Approximate values: calculated results with some random noise added.

For a system consisting of the interface of Al0.1875Ga0.8125As with AlAs0.8125P0.1875, (001) orientation, at the in-plane lattice constant of AlAs0.8125P0.1875, the approximate HSE06 + SOC valence band offset (first layer relative to the second layer) is about 0.53 eV.
When nitrogen replacing oxygen neighboring titanium replacing hafnium in zircon-type hafnium silicate is treated with approximate hybrid DFT (HSE06), the Eb (neutral pair from neutral constituents, energy cost of separating the pair) is about 0.0 eV.
With approximate r2SCAN with HSE06 band edges, the electron barrier height for CoSi2 on CdSe(0001) (remark: this method failed a lab check: a barrier's change between two contacts on one III–V crystal; this method failed a lab check: a barrier's change between two nitrides or other such compounds on Si or Ge) is 0.54 eV.
Method: approximate DFT (r2SCAN); property: (0 0 1) in-plane migration barrier; structure: diffusion of interstitial germanium in hexagonal lanthanum oxide (P-3m1, q = 0) (remark: The lowest form's or the saddle's largest moves, in the smaller cell and then in HSE06, add up to over 0.8 Å, so HSE06's value is less sure); value: about 0.80 eV.
For sodium replacing magnesium neighboring a vacant magnesium site in MgO (magnesium oxide) (Fm-3m), approximate hybrid DFT (HSE06) gives the Eb (neutral pair from neutral constituents, energy cost of separating the pair) as 0.42 eV.
Question: For As for Si in plane 1 (site 3, with 2 Ti, 2 Ge and 2 Si as neighbours) at a contact of amorphous Ti0.33(Si,Ge)0.67 on Si0.5Ge0.5, sample 4, what is the ΔΦBn in approximate HSE06 + SOC? Answer: -0.2 eV.
For diffusion of interstitial titanium in bulk 2H-tungsten disulfide (P63/mmc, q = +1, unpaired electrons: 3), the (0 0 1) in-plane migration barrier at the approximate hybrid DFT (HSE06) level of theory is 0.7 eV.
What does approximate r2SCAN+rVV10 with HSE06 band edges give for the conduction band offset (film relative to the substrate) of P212121 BaGeO3(001) on Fm-3m Ar(100)? 0.15 eV.
For the interface between In0.25Ga0.75N and the GaN(0001) substrate, the approximate hybrid DFT (HSE06) valence band offset (In0.25Ga0.75N relative to GaN) is 0.0 eV.
This section concerns Be replacing Ga or In at the interface of In0.5Ga0.5As grown on InP(001) (1.43×10¹⁴ per cm²), whose energy of segregation to the interface from within InP in approximate hybrid DFT (HSE06) is about -0.2 eV.
Within the approximate DFT (r2SCAN) approximation, the lowest energy found relative to the nearest-neighbour configuration for defects 3.91 Å apart in charge state 0 for aluminum replacing silicon neighboring oxygen replacing nitrogen in β-silicon nitride takes the value about 1.1 eV.
For MoS2(0001) (R3m) deposited on Sr2NI(0001) (R-3m), the valence band offset (film relative to the substrate) at the approximate r2SCAN+rVV10 with HSE06 band edges level of theory is 0.77 eV.
In the approximate DFT (r2SCAN) description of P in place of Ge or Si at the interface of Ge on Si(110) (1.59×10¹⁴ per cm²), the ΔE_seg (bulk Ge → interface) is about -0.05 eV.
Applied to the interface of GaAs0.1875Sb0.8125 with GaAs0.375Sb0.625, (001) orientation, at the in-plane lattice constant of InP, approximate HSE06 + SOC gives the valence band offset (first layer relative to the second layer) as 0.4 eV.
